## YbB6 [Pm-3m]
ML-r2SCAN results
wavelength (dip in reflectance): 643 nm

## MnLaClO₃ [P2]
ML-r2SCAN results
electron density of states mass: 3 m_e

## Pt₃Mn₈Br₂₇Cl [P1]
ML-r2SCAN+rVV10 and HSE06 results
largest harvesting figure: 0.2 GPa

## Mg₄Fe₂La₃ [C2/m]
ML-r2SCAN results
reflectance (dip in reflectance): 54 %

## Co₄YBaP₄ [P4/mmm]
ML-r2SCAN results
reflectance (650 nm): 47 %

## Li2SnF6 [P-31m]
ML-r2SCAN results
minimum lattice thermal conductivity: 1.3 W/(m K)

## HfMn₅As [P4/mmm]
ML-r2SCAN results
hydrostatic bulk modulus: 84 GPa

## Ta₃Zn₆Ag [P3̄m1]
ML-r2SCAN results
reflectance (dip in reflectance): 48 %

## Rh₃MnSi₂ [P4/mmm]
ML-r2SCAN results
highest plasma frequency: 4.3 eV

## Pd₂RhSc₄ [R3̄m]
ML-r2SCAN results
unscreened plasma energy of free electrons: 3.5 eV

## Ru₂YBa₃O₉ [C2/m]
ML-r2SCAN results
resistivity times mean free path: 84 ×10⁻¹⁶ Ω m²

## ThK₂Cl₈ [C2/m]
ML-HSE06 results
estimated band gap with spin-orbit coupling: 4.3 eV